According to ML-r2SCAN meta-GGA, amorphous La59Si41 oxynitride with 10% N (remark: a learned potential made the glass) has an estimated electronic band gap taking tail states into account of 3.73 eV.
At the ML-r2SCAN+D3 level, amorphous silicon-arsenic-tellurium (6 at.% Si, 35 at.% As and 59 at.% Te) (remark: a learned potential made the glass) shows an estimated Eg excluding tail states of 1.05 eV.
According to ML-HSE06 hybrid DFT, amorphous Si16Ga5Se67S12 (remark: a learned potential made the glass) has an estimated Eg excluding tail states of 2.37 eV.
According to ML-HSE06 hybrid DFT, amorphous gallium-arsenic-selenium (10 at.% Ga, 19 at.% As and 71 at.% Se) (remark: a learned potential made the glass) has an estimated Eg excluding tail states of 1.98 eV.